# ML estimates for materials that may not exist (not calculations)

Q: What does ML-r2SCAN+rVV10 give for the monoclinic CuV₂Te₄ (111) surface (space group Pm)?
A: The surface energy is 0.53 J m-2.

Task: estimate the ML-RPBE result for the cubic V₃Ni₂Si (311) surface (space group Fd3̄m).
Answer: work function Φ 4.10 eV

Q: What does ML-r²SCAN give for a-Si–Y–O–N (27.6 at.% Si, 10.2 at.% Y, 45.4 at.% O and 16.8 at.% N) (remark: a learned potential made the glass)?
A: The predicted bandgap with tail states is 3.70 eV.

Task: estimate the ML-r²SCAN result for trigonal Mn₃P₂ (space group P31m).
Answer: predicted band-gap energy 0.00 eV